In place of calculations or measurements, all entries below give a machine-learned model's estimate of what the named method would yield. Some random noise has been added.

According to ML-predicted r2SCAN meta-GGA, the impurity-modified work of separation for an overlayer of Pd(111) on Ti-terminated TiB2(0001) with P at a dose of 1.3e15 cm^-2 at the buried interface (remark: not checked against measurements) equals 2.62 J/m2.
Applied to an overlayer of In(101) on Al-terminated AlB2(0001) with 5.7 atoms of F per square nanometre at the buried interface (remark: this method has passed no lab check, and failed one on pairs that react), ML-predicted r2SCAN+rVV10 gives the work of adhesion (energy per area to part the interface into relaxed surfaces, leaving the impurity where the energy is lower) as about 0.67 J/m2.
For the relaxed separation work (lower of the values for leaving the impurity on the film or on the substrate) for La(001) on Nb2C(01-11) with 1/2 ML of N trapped beneath the film (remark: not checked against measurements), the ML-predicted r2SCAN meta-GGA value is 1.91 J/m2.
The separation energy per unit area (after relaxation, impurity kept on the side that minimizes the energy) obtained with ML-predicted r2SCAN+rVV10 for an overlayer of Li(110) on AlN(11-20) with H impurities at 3.7e14 cm⁻² at the buried interface (remark: this method failed its lab check) is 1.9 J/m2.
With exchange and correlation described by ML-predicted r2SCAN+rVV10, the relaxed adhesion energy (work per area to split the interface, minimized over which surface keeps the impurity) for a layer of NiAl(110) on a substrate of Ni2Si(210) with 1.1e15 B atoms per square centimetre sandwiched between them (remark: this method has passed no lab check, and failed one on pairs that react) is about 3.3 J/m2.
Note on Tl(0001) on Ti-terminated Ti2AlN(0001) with S at an areal density of 3.0 nm^-2 where the two meet (remark: not checked against measurements): work of separation with ML-predicted r2SCAN meta-GGA is 1.3 J/m2.
For an interface holding Mn at a dose of 3.2e14 cm^-2 between Al(111) and B-terminated VB2(0001) (remark: not checked against measurements), ML-predicted r2SCAN meta-GGA gives the relaxed work of separation (cost per unit area of detaching the film, with the impurity on the more favourable face) as 2.8 J/m2.
Note on a layer of RuAl(110) on a substrate of CaF2(110) with N at a dose of 2.4e14 cm^-2 sandwiched between them (remark: not checked against measurements): work of adhesion (energy per area to part the interface into relaxed surfaces, leaving the impurity where the energy is lower) with ML-predicted r2SCAN meta-GGA is about 0.40 J/m2.
Applied to the Sn(100)-on-Hf-terminated SrHfO3(101) interface carrying F at a dose of 1.2e15 cm^-2 (remark: not checked against measurements), ML-predicted r2SCAN meta-GGA gives the relaxed separation work (lower of the values for leaving the impurity on the film or on the substrate) as about 1.1 J/m2.
The work of separation (relaxed, with the impurity staying on whichever surface gives the lower energy) for Mo2N(101) coated with Sn(100), with 3.9 atoms of F per square nanometre at the boundary (remark: not checked against measurements), according to ML-predicted r2SCAN meta-GGA, is 0.9 J/m2.
Next is OsB2(210) covered first with a sheet density of 1.4e15 B atoms per cm² and then with Ag(111) (remark: this method has passed no lab check, and failed one on pairs that react), where ML-predicted r2SCAN+rVV10 puts the impurity-modified work of separation at about 1.7 J/m2.
For the work of separation of an interface holding O at an areal density of 9.0 nm^-2 between Tl(0001) and Pd2Si(0001) (remark: not checked against measurements), ML-predicted r2SCAN meta-GGA yields about 0.9 J/m2.
For Sn(100) on Mo2B(101) with C at a coverage of 1/2 ML between them (remark: not checked against measurements), the ML-predicted r2SCAN meta-GGA relaxed work of separation (cost per unit area of detaching the film, with the impurity on the more favourable face) is about 1.28 J/m2.
The ML-predicted r2SCAN meta-GGA data give the relaxed interfacial work of separation for K(110) deposited over O at 2.50 monolayer coverage on TiC(110) (remark: not checked against measurements) as 1.51 J/m2.
